Estimates for ideal, clean interfaces

Within estimated r2SCAN+rVV10, I4/mcm Ta2Si(112) on R-3m Sb(0001) is found to have a work of separation W_sep of 2.2 J m-2.
Within estimated r2SCAN+rVV10, PbS(110) covered by ScNiBi(110) is found to have a work of separation W_sep of 1.8 J m-2.